monoclinic cesium actinium tin selenide (CsAcSnSe$_3$) in P2$_1$/m; ML-r2SCAN+rVV10; ΔH$_f$: -1.54 eV atom⁻¹
tetragonal CsLiBrCl in P4/nmm, V$_{\mathrm{Cl}}$, at the defect's most favorable μ limit; ML-r2SCAN+rVV10 with HSE06 band edges (remark: further charges may be stable); energy of defect formation with the Fermi level at the gap centre: -0.20 eV
PtZn on 4H-SiC(0001); ML-r2SCAN; interfacial energy σ: 1.27 J/m2
manganese-nickel-phosphorus glass (63 at.% Mn, 23 at.% Ni and 14 at.% P); ML-r2SCAN (remark: a learned potential made the glass; the modulus is about 15% above a fully relaxed glass's); Young's modulus: 113 GPa
trigonal potassium uranium oxide (K$_3$UO$_4$) in P3$_1$21; ML-r2SCAN+U; CBM effective mass: 5.6 m₀
trigonal Ti-V-Ir compound Ti$_3$VIr$_2$(10$\bar{1}$2) surface in P$\bar{3}$m1; ML-r2SCAN; E$_{surf}$: 2.53 J/m2
GaCoBr2F in P4/mmm; ML-r2SCAN+U; estimated bandgap energy: 2.02 eV
rhombohedral Zr-Ta-Ir compound Zr$_6$Ta$_2$Ir(2$\bar{1}$$\bar{1}$6) surface in R$\bar{3}$; ML-r2SCAN; work function φ: 3.61 eV